Neural-network predictions:

| Formula | Symmetry | Case | Method | Remark | Result |
|---|---|---|---|---|---|
| Cu2MnGa | Pm, monoclinic | - | ML-r2SCAN | - | modulus of elasticity in shear 46 GPa |
| Ba3Fe2HfO8(10-12) surface | P-3m1, trigonal | from the bulk band edges | ML-r2SCAN | - | ionization potential (IP) 4.9 eV |
| Zr3AlZn8Si3Rh9 | P-6m2, hexagonal | - | ML-r2SCAN | - | ω_p 3.3 eV |
| Rh (001) on Al-terminated aluminium diboride-type AlB2 (10−14) | - | - | ML-r²SCAN+rVV10 | this method failed a lab check | work of separation 4.6 J m⁻² |
| Pb0.5Ca0.5HfO3/SrHf0.25Zr0.75O3 heterojunction, coherently strained to (001)-oriented PbZr0.25Ti0.75O3 | - | - | an ML model of a dielectric-dependent hybrid + SOC | this method failed a lab check | CBO (SrZr0.75Hf0.25O3 − Ca0.5Pb0.5HfO3) 0.1 eV |
| Ge0.875Si0.125/Ge0.84375Si0.15625 heterojunction, coherently strained to (001)-oriented Si | - | - | ML-HSE06 + SOC | this method failed a lab check | CBO (Si0.15625Ge0.84375 − Si0.125Ge0.875) 0.0 eV |
| amorphous Ti76Al24 oxide | - | - | ML-r2SCAN | a learned potential made the glass | dielectric constant κ (static) 24 |
| P4_132 Ta3Al2C (100)/F-43m CuI (110) Schottky contact | - | - | ML-r²SCAN+rVV10 with HSE06 band edges | this method failed a lab check | n-SBH 1.5 eV |
| Pb3(PO4)Br3 | R3m, rhombohedral | - | ML-r²SCAN+rVV10 | - | predicted VBM–CBM gap 3.8 eV |
| LaIr2/BP (001) Schottky junction | - | - | ML-r²SCAN with HSE06 band edges | this method failed a lab check | n-SBH 1.2 eV |
| Fe6CuAlC(3 3 1) surface | F-43m, cubic | - | ML-r2SCAN | - | WF 4.3 eV |
| YPtRuP2 | I-4m2, tetragonal | - | ML-r2SCAN | - | incompressibility 173 GPa |
| Ni3O | R32, rhombohedral | - | ML-r2SCAN | - | average linear thermal expansion coefficient at 300 K 11 ppm/K |
| YAg/Si (110) Schottky junction, with interfacial As | - | - | ML-r2SCAN | - | energy per unit interface area -0.5 J m⁻² |
| glassy W62B23Mo15 | - | - | ML-r2SCAN | a learned potential made the glass | formation energy 0.2 eV/atom |
| 81.7ZnO–13In2O3–5.3Ta2O5 glass (mol%) | - | - | ML-r²SCAN+rVV10 | a learned potential made the glass | Young modulus 97 GPa |
| Ba6AuP | P-31c, trigonal | - | ML-r2SCAN | - | room-temperature resistivity 128 μΩ-cm |
| Ti4GaC3 | P6_3/mmc, hexagonal | neutral point defect V(Ga), Ga-rich growth conditions | ML-r2SCAN | - | E_f 2.6 eV |
| FeNb4Ru5 | P4/mmm, tetragonal | - | ML-r2SCAN | - | ω_p 3.9 eV |
| TiN (001) on orthorhombic perovskite-type CaTiO3 (100) | - | - | ML-r²SCAN+rVV10 with HSE06 band edges | - | n-SBH 0.1 eV |
| 69.7SiO2–14.3Al2O3–16ZnO glass (mol%) | - | - | ML-r2SCAN | a learned potential made the glass | dielectric constant κ (static) 5.5 |
| Na2CuAuO4 | P2/m, monoclinic | - | ML-r2SCAN | - | ΔH_f -1.0 eV/atom |
| glassy Zr85Ni9Al6 | - | - | ML-r2SCAN | a learned potential made the glass | material density 6.5 g/cm3 |
| Ag2RuO4 | C2/m, monoclinic | - | ML-r2SCAN | - | incompressibility 119 GPa |